Surrogate-model predictions

AgMg(110) on PtCoO2(01−12) (delafossite structure)
functional: surrogate r2SCAN+rVV10
remark: this method has passed no lab check, and failed one on pairs that react
interfacial work of separation: 2.2 J/m2